Surrogate-model predictions

* wurtzite GaN, C_N-Sr_Ga complex: ML-predicted HSE06 binding energy (positive if they attract) (C_N(-1) + Sr_Ga(-1) → C_N–Sr_Ga(-2)) -1.13 eV
* HfZrO4 (Pc), complex of germanium at a zirconium site and silicon in place of one zirconium atom, an ordered alloy: ML-HSE06 energy gain upon Ge_Zr(-2) + Si_Zr(0) → Ge_Zr–Si_Zr(-2) 0.64 eV
* β-Si3N4, Ag on the Si sublattice adjacent to the Ca-on-Si substitution: estimated HSE06 complex binding energy, Ag_Si(-1) + Ca_Si(-1) → Ag_Si–Ca_Si(-2) 0.5 eV
* zinc-blende GaAs, C substituting for Ga with Li substituting for Ga as its nearest neighbour: surrogate HSE06 neutral-state association energy 1.95 eV
* diamond-cubic Ge (Fd-3m), first-neighbour pair formed by a single Ge vacancy and Cl on the Ge sublattice: estimated HSE06 binding energy of the complex formed via Cl_Ge(+1) + v_Ge(-2) → Cl_Ge–v_Ge(-1) 3.36 eV
* α-quartz SiO2, interstitial O atom with a single Na interstitial as its nearest neighbour: ML-estimated HSE06 charge-neutral pair binding energy 4.86 eV
* wurtzite AlN, Sn at a site normally held by Al in the first coordination shell of As on the N sublattice: estimated HSE06 complex binding energy for total charge +2 -0.42 eV
* h-BN (P63/mmc), Mg-on-B substitution as a nearest neighbour of W at a site normally held by B: estimated HSE06 defect-pair binding energy for Mg_B(-1) + W_B(+1) → Mg_B–W_B(0) 1.63 eV